README: all listed values are machine-learned estimates of what the stated method would give and should not be cited as calculations or measurements. Some random noise has been added.

The minimum segregation energy (interface minus semiconductor interior, at the most favourable site) obtained with ML-DFT (r2SCAN) for Sn at a site normally held by Si sitting between the TiSi film and the SiGe(110) surface (remark: an idealized interface) is -0.6 eV.
The segregation energy (energy change on moving the dopant from inside the semiconductor to its most stable interface site) that ML-DFT (r2SCAN) assigns to an extra Hf atom between lattice sites at the a-Sc0.8Y0.2O1.5/Si(100) interface (remark: an idealized interface; a learned potential made the glass) is -2.4 eV.
Applied to the sulfur-nickel pair (S_Ge–Ni_i) in diamond-cubic Ge, ML-hybrid DFT (HSE06) gives the binding energy (positive if they attract) (between neutral defects) as 1.05 eV.
Within the ML-DFT (r2SCAN) approximation, the segregation energy per dopant atom for one Ti atom in an interstitial position at the buried interface of CrGe (FeSi type)-covered Si(111) (remark: an idealized interface) takes the value -1.0 eV.
Property: relaxed interfacial work of separation; system: the Na(110)/TaN-terminated ε-TaN-type TaN(0001) interface with C at 0.38 monolayer coverage (remark: this method has passed no lab check, and failed one on pairs that react); ML-r2SCAN+rVV10 value: 2.1 J/m^2.
Turning to Ag at an interstitial site at the junction of Rh2Sb and Si(100) (remark: an idealized interface), the ML-DFT (r2SCAN) segregation energy (negative when the best interface site is more stable than a site inside the semiconductor) amounts to -2.24 eV.
Question: For an interface holding 1.1e15 atoms/cm² of O between Ni(111) and ZnAl2O4(001) (remark: this method failed a lab check: a work of adhesion's change between two substrates), what is the relaxed work of adhesion in ML-r2SCAN+rVV10? Answer: about 0.8 J/m^2.
Within the ML-DFT (r2SCAN) approximation, the work of separation (relaxed, with the impurity staying on whichever surface gives the lower energy) for Bi(0001) on ZrSiO4(101) with a sheet density of 9.5e14 Al atoms per cm² trapped beneath the film (remark: not checked against measurements) takes the value 0.7 J/m^2.
